* AsCdGaSe (#156), (11-20) surface plane: ML-r²SCAN+rVV10 surface energy 0.54 J/m^2
* Fm-3m NaI(110) on Fm-3m GeTe(110): ML-r²SCAN+rVV10 with HSE06 band edges valence band offset (NaI relative to GeTe) -2.08 eV
* CGa8O28Si7 (#1), (101) surface plane: ML-RPBE H adsorption energy (RPBE) 0.15 eV
* SmBaPO (R-3m), at 300 K: ML-r2SCAN isotopically pure lattice thermal conductivity 4.5 W/(m K)